Predictions of a model fitted to DFT for known or invented materials.

Compound; Space group; System; Theory; Remark; Result
Li₂S(110) on RuS₂(100); -; -; ML-r2SCAN+rVV10 with HSE06 band edges; -; valence-band offset (film minus the substrate) -0.8 eV
glassy Ga₀.₄₂Te₀.₅₁S₀.₀₇; -; -; ML-DFT-HSE06; a learned potential made the glass; predicted E_gap (excl. tail states) 1.8 eV
TiHfAs(011) surface; Pnma, no. 62; -; an ML model of the study of adsorption in HSE06+D4 (starting from r2SCAN's structures); -; ΔE_H* (HSE06+D4) -1.5 eV
PtCrZnCa; Pmn2₁, no. 31; neutral missing calcium atom, calcium chemical potential at its upper limit; ML-DFT-r2SCAN; -; formation enthalpy 2.5 eV
LaTm₂(011) surface; Pnma, no. 62; -; ML-DFT-r2SCAN; -; surface energy per unit area 1.0 J m-2
bilayer Al₂Ge₂O₅(OH)₄ (space group 1); -; -; ML-r2SCAN+rVV10; this method failed a lab check; work of adhesion (Wad) 0.40 J m-2
MoIr–a-SiO₂ interface; -; -; ML-DFT-r2SCAN; "a learned potential made the glass; this method failed a lab check"; effective workfunction Φ_eff 4.4 eV
GaSc₃O₆; R-3, no. 148; -; ML-DFT-r2SCAN; -; r2SCAN high-frequency relative permittivity 4.1
CdZnS2; Pmc21; S on Cd's site, in the growth that favours it most; ML-r2SCAN with HSE06 band edges; further charges may be stable; formation energy ΔEf with the Fermi level at the center of the bandgap 2.0 eV
Al₁₂Co₇(100) surface; P-1, no. 2; -; ML-DFT-r2SCAN; -; electron work function 4.4 eV
a-SiO₂/a-HfO₂ heterostructure with a ternary oxide interlayer of 75 cation% Sn and 25 cation% Ga; -; -; ML-DFT-r2SCAN; "a learned potential made the glass; this method failed a lab check; the HfO2 is largely crystalline"; threshold voltage shift ΔVth 0.02 V
Al₂BeAs₂Te; P-1, no. 2; -; ML-r2SCAN+rVV10; -; shear elastic modulus 40 GPa
Gd2NI; P63/mmc; -; ML-DFT-r2SCAN; -; bulk resistivity at room temperature 52 μΩ·cm
SI₂O₆; C2/c, no. 15; interstitial oxygen; ML-DFT-HSE06; further charges may be stable; (+/0) thermodynamic transition level above the valence band edge 0.8 eV
CuSbS₃; R-3, no. 148; tellurium replacing antimony; ML-DD-RSH-CAM; further charges may be stable; (+/0) thermodynamic transition level above the valence band edge 0.9 eV
a-Al₂Mg₂O₅ on top of Si₃Ge; -; -; ML-r2SCAN with hybrid band edges; "a learned potential made the glass; this method failed a lab check"; conduction-band offset (insulator minus the semiconductor) 1.8 eV
W₆TaTi; P4/mmm, no. 123; -; ML-DFT-r2SCAN; -; K0 277 GPa
Ag3SnSe2S2; C2; neutral S vacancy, S-rich; ML-r2SCAN+rVV10; -; formation enthalpy 1.0 eV
Mo₃Y₂O₁₂; Pba2, no. 32; nitrogen replacing oxygen; ML-r2SCAN with HSE06 band edges; further charges may be stable; (0/−) thermodynamic transition level above the valence band edge 2.4 eV
Li2ScTlS4; P2/m; -; ML-DFT-r2SCAN; -; predicted bandgap 0.9 eV
Ni₂HgO₃; R-3m, no. 166; -; an ML model of an optimally tuned hybrid with spin-orbit coupling; -; predicted bandgap 1.9 eV
2L-Nb₂CuTe₄; -; -; ML-r2SCAN+rVV10; this method failed a lab check; work of adhesion (Wad) 0.41 J m-2
B₆As(10-11) with an Au(100) overlayer; -; -; ML-r2SCAN+rVV10; this method failed a lab check; ideal work of separation (W_sep) 2.6 J m-2
MgWO₄(110) with a PrN(100) overlayer; -; -; ML-r2SCAN+rVV10; this method failed a lab check; ideal work of separation (W_sep) 0.9 J m-2
ZrTe₃(001) with a Pt(100) overlayer; -; -; ML-r2SCAN+rVV10; this method failed a lab check; ideal work of separation (W_sep) 2.0 J m-2
Sr₂Ba₃Si₅As₄P₆; P-1, no. 2; -; ML-r2SCAN+rVV10; -; electron effective mass 0.7 m0
Cu₃K₃BrCl₈; P-1, no. 2; -; ML-r2SCAN+U+rVV10; -; predicted bandgap 0.9 eV
Ni₂₁YSrB₆; R3m, no. 160; -; ML-DFT-r2SCAN; -; predicted bandgap 0.0 eV
GaMnLa₃Te₇; Pmna, no. 53; -; ML-DFT-HSE06; -; electronic part of the relative permittivity (εel) 10
OSb2; Pa-3; O and Sb on each other's sites, charge: 0; ML-DFT-r2SCAN; -; site-exchange energy for two neighboring atoms 2.7 eV
Ge4Ir3O14; Pnnm; -; ML-DFT-r2SCAN; -; shear elastic modulus 115 GPa
Y6MgTe4Se4; Fm-3m; -; ML-r2SCAN+rVV10; -; E_f -1.8 eV per atom